Surrogate-model predictions

β-carborundum, (V_Si–P_C) defect complex by ML-estimated HSE06 (remark: shallow levels aren't counted) → transition level above valence band (0/-1) 1.8 eV
wurtzite gallium(III) nitride (#186), (Si_N–Sc_Ga) defect complex by surrogate HSE06 (remark: shallow levels aren't counted) → transition level above valence band (+1/0) 1.15 eV
monoclinic hafnium dioxide (#14), (W_Hf–Ta_Hf) defect complex by surrogate HSE06 (remark: shallow levels aren't counted) → transition level above valence band (-1/-2) 5.34 eV